Machine-learning estimates, not calculations

## corundum (Al2O3), Be at the Al position next to an interstitial C atom (Be(Al)–C(i))
ML-estimated hybrid DFT (HSE06) results
association energy (Be(Al)^{-} + C(i)^{+} ⇌ (Be(Al)–C(i))^{0}, isolated defects minus complex): 1.5 eV

## HfSiO4 [I4_1/amd], Al at the Hf position next to a Si-site vacancy (Al(Hf)–V(Si))
surrogate hybrid DFT (HSE06) results
association energy (Al(Hf)^{-} + V(Si)^{0} ⇌ (Al(Hf)–V(Si))^{-}, isolated defects minus complex): 0.62 eV

## zinc-blende InP [F-43m], Be on In's site next to interstitial C
ML-estimated hybrid DFT (HSE06) results
association energy (Be(In)^{-} + C(i)^{2+} ⇌ (Be(In)–C(i))^{+}, isolated defects minus complex): 1.83 eV

## cubic Sc2O3 [Ia-3], Be on Sc's site next to Sn on Sc's site
ML-hybrid DFT (HSE06) results
association energy (Be(Sc)^{-} + Sn(Sc)^{+} ⇌ (Be(Sc)–Sn(Sc))^{0}, isolated defects minus complex): 0.44 eV

## 4H-SiC [P63mc], F on C's site next to O on C's site
ML-hybrid DFT (HSE06) results
association energy (F(C)^{0} + O(C)^{0} ⇌ (F(C)–O(C))^{0}, isolated defects minus complex): 1.57 eV

## A-type La2O3, Si at the La position next to an interstitial Li atom (Si(La)–Li(i))
ML-estimated hybrid DFT (HSE06) results
association energy (Fermi energy at mid-gap, isolated defects minus complex): 0.43 eV

## rutile GeO2 [P42/mnm], Sb on Ge's site next to Zn on Ge's site
ML-predicted hybrid DFT (HSE06) results
association energy (Sb(Ge)^{+} + Zn(Ge)^{-} ⇌ (Sb(Ge)–Zn(Ge))^{0}, isolated defects minus complex): 0.65 eV

## zincblende SiGe, C at the Si position next to N at the Ge position (C(Si)–N(Ge)), compositionally ordered alloy
ML-hybrid DFT (HSE06) results
association energy (C(Si)^{0} + N(Ge)^{0} ⇌ (C(Si)–N(Ge))^{0}, isolated defects minus complex): 0.37 eV

## wurtzite GaN, In at the Ga position next to an interstitial Cl atom (In(Ga)–Cl(i))
ML-hybrid DFT (HSE06) results
association energy (In(Ga)^{0} + Cl(i)^{-} ⇌ (In(Ga)–Cl(i))^{-}, isolated defects minus complex): 0.23 eV

## wurtzite AlN [P6_3mc], Fe at the Al position next to Si at the Al position (Fe(Al)–Si(Al))
ML-predicted hybrid DFT (HSE06) results
association energy (Fermi energy at the valence band edge, isolated defects minus complex): -0.37 eV

## wurtzite BeO [P63mc], C on O's site next to Y on Be's site
surrogate hybrid DFT (HSE06) results
association energy (C(O)^{3+} + Y(Be)^{+} ⇌ (C(O)–Y(Be))^{4+}, isolated defects minus complex): -0.37 eV

## h-BN [P63/mmc], interstitial Cu next to interstitial K
ML-estimated hybrid DFT (HSE06) results
association energy (Cu(i)^{0} + K(i)^{+} ⇌ (Cu(i)–K(i))^{+}, isolated defects minus complex): 0.69 eV

## zincblende ZnTe, Cu at the Zn position next to an interstitial K atom (Cu(Zn)–K(i))
surrogate hybrid DFT (HSE06) results
association energy (neutral pair from neutral constituents, isolated defects minus complex): 2.44 eV

## cubic diamond (C), interstitial Cu atom next to an interstitial Na atom (Cu(i)–Na(i))
ML-hybrid DFT (HSE06) results
association energy (neutral pair from neutral constituents, isolated defects minus complex): 3.01 eV

## 2H-MoS2 [P63/mmc], O on S's site next to interstitial Cl
ML-estimated hybrid DFT (HSE06) results
association energy (Fermi energy at the conduction band edge, isolated defects minus complex): 0.6 eV

## MgO [Fm-3m], Al on Mg's site next to interstitial N
surrogate hybrid DFT (HSE06) results
association energy (neutral pair from neutral constituents, isolated defects minus complex): 4.23 eV

## m-ZrO2, As at the Zr position next to Ta at the Zr position (As(Zr)–Ta(Zr))
ML-hybrid DFT (HSE06) results
association energy (As(Zr)^{3-} + Ta(Zr)^{+} ⇌ (As(Zr)–Ta(Zr))^{2-}, isolated defects minus complex): 0.73 eV

## monoclinic HfO2 [P21/c], Fe on Hf's site next to interstitial Ni
ML-estimated hybrid DFT (HSE06) results
association energy (Fermi energy at the conduction band edge, isolated defects minus complex): 0.37 eV

## bixbyite In2O3, B at the In position next to Mg at the In position (B(In)–Mg(In))
ML-predicted hybrid DFT (HSE06) results
association energy (B(In)^{0} + Mg(In)^{-} ⇌ (B(In)–Mg(In))^{-}, isolated defects minus complex): 0.07 eV

## rhombohedral LaAlO3, C at the O position next to Hf at the Al position (C(O)–Hf(Al))
ML-hybrid DFT (HSE06) results
association energy (neutral pair from neutral constituents, isolated defects minus complex): 2.88 eV

## α-quartz SiO2 [P3_221], Ag at the Si position next to Ga at the Si position (Ag(Si)–Ga(Si))
estimated hybrid DFT (HSE06) results
association energy (Ag(Si)^{2-} + Ga(Si)^{-} ⇌ (Ag(Si)–Ga(Si))^{3-}, isolated defects minus complex): -1.19 eV

## Si-I, substitutional Ga next to an interstitial N atom (Ga(Si)–N(i))
surrogate hybrid DFT (HSE06) results
association energy (Fermi energy at the conduction band edge, isolated defects minus complex): 0 eV

## wurtzite ZnO [P6_3mc], C at the O position next to an interstitial H atom (C(O)–H(i))
ML-predicted hybrid DFT (HSE06) results
association energy (C(O)^{2+} + H(i)^{+} ⇌ (C(O)–H(i))^{3+}, isolated defects minus complex): -0.4 eV

## diamond-cubic Ge [Fd-3m], interstitial C next to interstitial Li
ML-predicted hybrid DFT (HSE06) results
association energy (C(i)^{0} + Li(i)^{+} ⇌ (C(i)–Li(i))^{+}, isolated defects minus complex): 0.65 eV

## InGaZnO4 [P2/m], K at the Ga position next to S at the O position (K(Ga)–S(O)), compositionally ordered alloy
ML-estimated hybrid DFT (HSE06) results
association energy (K(Ga)^{0} + S(O)^{2+} ⇌ (K(Ga)–S(O))^{2+}, isolated defects minus complex): 3.31 eV

## zinc-blende GaSb [F-43m], interstitial F next to interstitial K
estimated hybrid DFT (HSE06) results
association energy (F(i)^{-} + K(i)^{+} ⇌ (F(i)–K(i))^{0}, isolated defects minus complex): 0.49 eV

## cuprite copper(I) oxide, boron at the copper position next to interstitial beryllium
ML-predicted hybrid DFT (HSE06) results
association energy (Fermi energy at mid-gap, isolated defects minus complex): 0.72 eV

## zincblende GaAs [F-43m], Ta at the Ga position next to a Ga-site vacancy (Ta(Ga)–V(Ga))
estimated hybrid DFT (HSE06) results
association energy (Ta(Ga)^{+} + V(Ga)^{3-} ⇌ (Ta(Ga)–V(Ga))^{2-}, isolated defects minus complex): 1.09 eV

## C-type Y2O3, B at the Y position next to an interstitial Li atom (B(Y)–Li(i))
ML-estimated hybrid DFT (HSE06) results
association energy (B(Y)^{2-} + Li(i)^{+} ⇌ (B(Y)–Li(i))^{-}, isolated defects minus complex): 1.69 eV

## β-Ga2O3, Ga self-interstitial next to an interstitial Li atom (Ga(i)–Li(i))
ML-predicted hybrid DFT (HSE06) results
association energy (Ga(i)^{3+} + Li(i)^{+} ⇌ (Ga(i)–Li(i))^{4+}, isolated defects minus complex): -0.84 eV

## CuAu-I ordered InGaAs2 [P-4m2], Ti at the In position next to Zn at the Ga position (Ti(In)–Zn(Ga)), compositionally ordered alloy
ML-predicted hybrid DFT (HSE06) results
association energy (Ti(In)^{+} + Zn(Ga)^{-} ⇌ (Ti(In)–Zn(Ga))^{0}, isolated defects minus complex): 0.29 eV

## Si2N2O [Cmc21], interstitial Cu next to interstitial H
surrogate hybrid DFT (HSE06) results
association energy (Cu(i)^{-} + H(i)^{-} ⇌ (Cu(i)–H(i))^{2-}, isolated defects minus complex): -0.23 eV